C6H20FeMnO16 (P-1); ML-r2SCAN+U+rVV10; magnon bandwidth 0.9 meV
Ba2BeSb2 (Ibam), (010) surface plane, from the bulk band edges; ML-r2SCAN+rVV10; conduction band minimum below the vacuum level 2.3 eV
Na(100) [Im-3m] on a Co2MnGa(100) [Fm-3m] substrate, coincidence cell 3; ML-r2SCAN+rVV10; contact potential difference V_CPD -1.7 eV
ZrTi2Te11W3 (Cm); ML-r2SCAN+rVV10; electronic density of states at the Fermi level N(E_F) 0.24 per eV per atom